Estimated by a model fitted to DFT

compound  theory  remark  W_sep [J/m2]
P6/mmm YSi2(10-11) on R-3m KPrS2(0001)  estimated r²SCAN+rVV10  this method failed a lab check: work of separation  0.28
Cu2CdSnTe4(001) grown on P(010)  estimated r²SCAN+rVV10  -  0.35
ScB12(110) grown on GaF3(01-12)  estimated r²SCAN+rVV10  this method failed a lab check: work of separation  1.34
As(0001) grown on ZnV2O6(201)  estimated r²SCAN+rVV10  this method failed a lab check: work of separation  0.41
V3Sn(100) grown on V3Ge(100)  estimated r²SCAN+rVV10  -  4.82
TiGa3(101) grown on MoP(10-11)  estimated r²SCAN+rVV10  -  3.05
Pd(111) on ReB2(10−10) (rhenium diboride structure)  estimated r²SCAN+rVV10  this method has passed no lab check, and failed one on pairs that react  4.58
ScPt(110) grown on MoSe2(0001)  estimated r²SCAN+rVV10  this method failed a lab check: work of separation  0.89
NiGe(101) grown on AlInP2(112) [zincblende (110)]  estimated r²SCAN+rVV10  this method failed a lab check: work of separation  1.67
Fm-3m TbN(100) on P21/m HfS3(001)  estimated r²SCAN+rVV10  -  0.89
Ta2Si(101) grown on AuZn(100)  estimated r²SCAN+rVV10  -  3.45
Nb3Te(110) grown on ScNiBi(110)  estimated r²SCAN+rVV10  this method failed a lab check: work of separation  3.02
TlBr(110) grown on BaSiF6(11-20)  estimated r²SCAN+rVV10  -  0.25
ZrC(100) grown on ZrIr3(111)  estimated r²SCAN+rVV10  -  3.17
Au(100) grown on Al5C3N(0001)  estimated r²SCAN+rVV10  this method failed a lab check: work of separation  1.56
FePt(001) grown on CoSi2(110)  estimated r²SCAN+rVV10  -  4.34
CaI2(0001) grown on BaO2(001)  estimated r²SCAN+rVV10  -  0.24
P63/mcm Zr5Al3C(0001) on I4/mmm Pa(110)  estimated r²SCAN+rVV10  -  3.68
Fm-3m Ac(100) on R-3c Al2O3(0001)  estimated r²SCAN+rVV10  this method failed a lab check: work of separation  2.02
Imm2 Cu2SnTe3(010) on Pm-3m YPt3(100)  estimated r²SCAN+rVV10  -  2.28
α-W(110) grown on PtSn2(111)  estimated r²SCAN+rVV10  -  2.52
Co2AlSi2(11-20) grown on LaH2(110)  estimated r²SCAN+rVV10  -  1.6
Hf2N2S(0001) grown on Cs2HgO2(110)  estimated r²SCAN+rVV10  -  0.96
Ti2GaC(0001) grown on Ni2Ge(100)  estimated r²SCAN+rVV10  -  4.15